# Neural-network predictions for real and hypothetical materials

ML-r²SCAN+rVV10 with HSE06 band edges run on TiO2 (101) [I4_1/amd] on top of orthorhombic BaPbO3 (121) finished: barrier height for holes going from TiO2 to BaPbO3 = -0.69 eV
ML-r²SCAN+rVV10 with HSE06 band edges run on cubic GaSb (110) on top of cubic ZnSe (110) finished: barrier height for holes going from GaSb to ZnSe = 1.49 eV
ML-r²SCAN+rVV10 with HSE06 band edges run on tetragonal CuBSe2 (110) on top of cubic ZnAl2O4 (110) finished: barrier height for holes going from CuBSe2 to ZnAl2O4 = 3.18 eV
ML-r²SCAN+rVV10 with HSE06 band edges run on P4mm BaTiO3(110) on Pbam Bi2Al4O9(010), fit 2 finished: barrier height for holes going from BaTiO3 to Bi2Al4O9 = -0.10 eV
ML-r²SCAN+rVV10 with HSE06 band edges run on trigonal Cs2PtC2 (11-20) on top of cubic Ge (111), fit 2 finished: barrier height for holes going from Cs2PtC2 to Ge = -0.63 eV
ML-r²SCAN+rVV10 with HSE06 band edges run on cubic C (110) on top of orthorhombic PbZrO3 (011) finished: barrier height for holes going from C to PbZrO3 = 0.18 eV
ML-r²SCAN+rVV10 with HSE06 band edges run on orthorhombic CdP2 (100) on top of cubic AlAs (100) finished: barrier height for holes going from CdP2 to AlAs = -0.05 eV
ML-r²SCAN+rVV10 with HSE06 band edges run on cubic CaO (100) on top of cubic KBr (100) finished: barrier height for holes going from CaO to KBr = 1.40 eV
ML-r²SCAN+rVV10 with HSE06 band edges run on cubic Y3Al5O12 (110) on top of tetragonal KN3 (101) finished: barrier height for holes going from Y3Al5O12 to KN3 = -0.50 eV
ML-r²SCAN+rVV10 with HSE06 band edges run on hexagonal BN (0001) on top of orthorhombic Bi2TeO5 (100) finished: barrier height for holes going from BN to Bi2TeO5 = -0.52 eV
ML-r²SCAN+rVV10 with HSE06 band edges run on orthorhombic OsAs2 (010) on top of tetragonal Rb2CaH4 (001) finished: barrier height for holes going from OsAs2 to Rb2CaH4 = 0.32 eV
ML-r²SCAN+rVV10 with HSE06 band edges run on Fm-3m CaO(100) on P63/mmc MoTe2(0001) finished: barrier height for holes going from CaO to MoTe2 = -0.45 eV
ML-r²SCAN+rVV10 with HSE06 band edges run on orthorhombic BaNb2O6 (001) on top of orthorhombic LaInO3 (100) finished: barrier height for holes going from BaNb2O6 to LaInO3 = -0.57 eV
ML-r²SCAN+rVV10 with HSE06 band edges run on rhombohedral NaErS2 (10-14) on top of cubic K2SiF6 (110) (remark: 4f levels left out) finished: barrier height for holes going from NaErS2 to K2SiF6 = 5.33 eV
ML-r²SCAN+rVV10 with HSE06 band edges run on orthorhombic P (010) on top of cubic TbN (100) (remark: 4f levels left out) finished: barrier height for holes going from P to TbN = 0.13 eV
ML-r²SCAN+rVV10 with HSE06 band edges run on hexagonal CaIn2P2 (0001) on top of cubic GaAs (110) finished: barrier height for holes going from CaIn2P2 to GaAs = 0.44 eV